crystal & space group & functional & highest plasma frequency [eV] \\
\hline
V2HfTi & I41/amd & ML-r2SCAN & 3.3 \\
Ni3Co6Fe9V4Nb2 & Pmm2 & ML-r2SCAN & 3.1 \\
Ti7Ir2La3 & R-3m & ML-r2SCAN & 2.6 \\
La3Mg3Si4 & Amm2 & ML-r2SCAN & 2.1 \\
NiMgCa2Sr & P-62m & ML-r2SCAN & 3.6 \\
AlSnAg2 & R3m & ML-r2SCAN & 7.8 \\
NiBiY4Se2 & P2/m & ML-r2SCAN+rVV10 & 2.7 \\
Mg10Ti8GePt & P4/mmm & ML-r2SCAN & 2.5 \\
ZnRh2ScCa & I-4m2 & ML-r2SCAN & 4.3 \\
KMgTc5NiO16 & P-6m2 & ML-r2SCAN+U & 1.6 \\
Ti4AlSb & C2/m & ML-r2SCAN & 3.3 \\
Ca5La5YScCu12 & Immm & ML-r2SCAN & 4.0 \\
Au3SrBa & Cmcm & ML-r2SCAN & 4.0 \\
Ca4CuAu3 & Pmm2 & ML-r2SCAN & 5.2 \\
PtAu4Hf & Cmmm & ML-r2SCAN & 4.6 \\
Mn2BPdRu2Pt3 & Cmm2 & ML-r2SCAN & 3.5 \\